Estimates for ideal, clean interfaces

According to estimated r²SCAN+rVV10, cubic BaZrO3(110) grown on tetragonal CdSnP2(101) has an ideal work of separation (W_sep) of 0.88 J m⁻².

At the estimated r²SCAN+rVV10 level, Pa-3 PdAs2(110) on P4/mmm BaNb7O9(001) shows an ideal work of separation (W_sep) of 0.92 J m⁻².

At the estimated r²SCAN+rVV10 level, hexagonal ScB2(10-11) grown on trigonal Ti2O(0001) shows an ideal work of separation (W_sep) of 3.78 J m⁻².

At the estimated r²SCAN+rVV10 level, P-6m2 NbN(10-11) on P4/mmm PdHg(110) shows an ideal work of separation (W_sep) of 2.94 J m⁻².

At the estimated r²SCAN+rVV10 level, I4/mcm Fe2B(101) on R32 Ni3Se2(01-12) shows an ideal work of separation (W_sep) of 1.93 J m⁻².

According to estimated r²SCAN+rVV10, P-3m1 SrZn2As2(10-11) on Fm-3m MgS(100) has an ideal work of separation (W_sep) of 0.39 J m⁻².

According to estimated r²SCAN+rVV10, cubic MgTe2(100) grown on tetragonal Sr4As2O(001) has an ideal work of separation (W_sep) of 1.4 J m⁻².

According to estimated r²SCAN+rVV10, Pm-3m ScPd3(100) on Ibam SiSe2(110) (remark: this method failed a lab check: work of separation) has an ideal work of separation (W_sep) of 0.99 J m⁻².

According to estimated r²SCAN+rVV10, B2 TmTl(110) grown on hexagonal MoC(11-20) has an ideal work of separation (W_sep) of 3.32 J m⁻².

According to estimated r²SCAN+rVV10, Pm-3m ScAl3(111) on Pm-3m ScRh3(111) has an ideal work of separation (W_sep) of 4.48 J m⁻².

According to estimated r²SCAN+rVV10, rhombohedral InSe(0001) grown on hexagonal GaS(0001) has an ideal work of separation (W_sep) of 0.2 J m⁻².

According to estimated r²SCAN+rVV10, Pbam Ru5Si3(110) on Pm-3m YB6(110) has an ideal work of separation (W_sep) of 4.71 J m⁻².

At the estimated r²SCAN+rVV10 level, rock-salt NbN(100) grown on rhombohedral Ca2PI(0001) (remark: this method failed a lab check: work of separation) shows an ideal work of separation (W_sep) of 0.36 J m⁻².

According to estimated r²SCAN+rVV10, the ZrSi2(001)/Ni(001) interface (remark: this method has passed no lab check, and failed one on pairs that react) has a separation work of 4.41 J m⁻².

According to estimated r²SCAN+rVV10, Pm-3m TbMg(100) on I4/mmm BaO2(001) (remark: this method failed a lab check: work of separation) has an ideal work of separation (W_sep) of 6.22 J m⁻².

At the estimated r²SCAN+rVV10 level, the tungsten carbide-type TaN(10−10)/Y(0001) interface (remark: this method has passed no lab check, and failed one on pairs that react) shows a separation work of 3.18 J m⁻².

At the estimated r²SCAN+rVV10 level, fcc Cu(111) grown on cubic YNiBi(110) (remark: this method failed a lab check: work of separation) shows an ideal work of separation (W_sep) of 2.24 J m⁻².

At the estimated r²SCAN+rVV10 level, R-3m Ti5Al2C3(0001) on P21/c Co2Al9(011) shows an ideal work of separation (W_sep) of 3.84 J m⁻².

At the estimated r²SCAN+rVV10 level, Fm-3m Ni(111) on P4/nmm LaCuOSe(100) (remark: this method failed a lab check: work of separation) shows an ideal work of separation (W_sep) of 1.54 J m⁻².

At the estimated r²SCAN+rVV10 level, trigonal Ag2F(10-10) grown on cubic ZnS(110) (remark: this method failed a lab check: work of separation) shows an ideal work of separation (W_sep) of 0.86 J m⁻².

According to estimated r²SCAN+rVV10, cubic Ir(110) grown on L12 ScRh3(100) has an ideal work of separation (W_sep) of 4.93 J m⁻².

According to estimated r²SCAN+rVV10, hexagonal HfB2(10-11) grown on trigonal BiPO4(10-10) (remark: this method failed a lab check: work of separation) has an ideal work of separation (W_sep) of 1.59 J m⁻².

According to estimated r²SCAN+rVV10, orthorhombic NiSi(011) grown on hexagonal MoC(11-20) has an ideal work of separation (W_sep) of 4.15 J m⁻².

According to estimated r²SCAN+rVV10, Pnma Bi2S3(100) on Fm-3m Rb2Se(110) has an ideal work of separation (W_sep) of 0.45 J m⁻².